Machine-learning estimates for real and hypothetical materials:

La₈Ru₃Rh (Cm) by ML-DFT (r2SCAN) → unscreened Drude ħω_p 1.91 eV
Y4Zn42Cu7Ir8 (Fmmm) by ML-DFT (r2SCAN) → resistivity scaling figure of merit ρλ for the best axis 13.9 ×10⁻¹⁶ Ω m²
ordered Cd₀.₅Zn₀.₅Se (P4̄m2) by ML-r2SCAN+rVV10 → average volume per atom 25.3 A^3/atom
TaNi₂B₃ (Pnma) by ML-DFT (r2SCAN) → cohesion energy calculated with SO coupling 6.35 eV/atom
La₁₄CoTe₃P₅S₄ (C2/m) by ML-r2SCAN+rVV10 → unscreened plasma energy (minimum over polarisation directions) 1.33 eV
RbNpH₂Br₈ (P1̄), absolute temperature 300 K by ML-r2SCAN+rVV10 → lattice heat conductivity 0.38 W m-1 K-1
Ba₂Ir₂Sb₂N (P1̄) by ML-DFT (r2SCAN) → elastic stiffness constant C33 93 GPa
chromous orthosilicate (Fddd), (111) surface, from the bulk band edges by ML-hybrid DFT (HSE06) → electron affinity (EA) 1.77 eV
YAu₃Ge₂ (P6/mmm) by ML-DFT (r2SCAN) → magnetic moment per atom 0.000 Bohr magnetons per atom
Ba2CaHf6O6N6 (R-3) by ML-DFT (r2SCAN) → average phonon frequency 325 cm^-1
Ba4Cu4Sn3O10 (C2/c) by ML-r2SCAN+rVV10 → Debye-averaged speed of sound 2.50 km/s
Be₄GeS₆ (Cc) by ML-r2SCAN+rVV10 → cohesion energy calculated with SO coupling 4.38 eV/atom
Pt₉Ga₂Sb (P4/mmm) by ML-DFT (r2SCAN) → electronic DOS at the Fermi energy 0.400 per eV per atom
amorphous Fe68Mg32 oxynitride with 5% N by ML-r2SCAN with HSE06's shift (remark: a learned potential made the glass; this method failed a lab check) → RI at 633 nm 1.967
Pu₃B₂I₂ (C2/m) by ML-r2SCAN+rVV10 → elastic stiffness constant C44 26.0 GPa
Ca3OSe2 (C2/c), (100) surface by ML-DFT (r2SCAN) → position of filled surface states above the valence band edge 0.201 eV
Li6Re2O8TeSe (P21) by ML-HSEsol → estimated band gap including spin-orbit coupling 2.85 eV
Sr₆Pt₂Zn (P3̄1m) by ML-DFT (r2SCAN) → maximum ρλ over the transport axes 48.1 ×10⁻¹⁶ Ω m²
La₄CuW₃ (P4/mmm) by ML-DFT (r2SCAN) → Debye-averaged speed of sound 1.92 km/s
Hf₄Be₄Al₄Ge₃Ru₆ (Pmm2) by ML-DFT-PBEsol → ρ 9.6 g cm⁻³
PtGaCoSe₄ (P3m1) by ML-r2SCAN+rVV10 → largest atomic magnetic moment 0.97 Bohr magnetons
Fe4SiO8 (C2/m), interstitial O, in the growth that favours it most by ML-r2SCAN with HSE06 band edges (remark: further charges may be stable) → E_f(q = -1, EF = E_VBM) 4.80 eV
Zn₂FeN₃O₁₁ (P1̄) by ML-r2SCAN+U → estimated band gap volume deformation potential -0.01 eV
LiGaGe₂Se₆ (Cc) by ML-DFT (r2SCAN) → elastic stiffness constant C44 12.3 GPa